Predictions of a model fitted to DFT for real and hypothetical materials (not calculations):

Crystal; Symmetry; System; Functional; Defect formation energy [eV]
chalcopyrite MgSiSb₂; -; neutral magnesium monovacancy, magnesium-rich environment; ML-r2SCAN+rVV10; 2.53
Ca3PtO6; R-3; neutral O vacancy, O-rich; ML-r²SCAN; 1.19
Ba₂Sr(PO₄)₂; R-3m; neutral barium monovacancy, barium-rich environment; ML-r²SCAN; 10.43
TbIrAl; P-62m; neutral aluminum monovacancy, aluminum-rich environment; ML-r²SCAN; 2.46
ordered SrSe₀.₂₅S₀.₇₅; P-1; neutral sulfur monovacancy, sulfur-rich environment; ML-r²SCAN; 5.40
Nb₂Ga₅Ge; P-4m2; neutral niobium monovacancy, niobium-rich environment; ML-r²SCAN; 1.50
ordered Ga₀.₂₅Al₁.₇₅O₃; R-3; neutral oxygen monovacancy, oxygen-rich environment; ML-r²SCAN; 6.47
TbGa2Fe2Os4Pt4; Cmm2; neutral Fe vacancy, Fe-rich; ML-r²SCAN; 1.48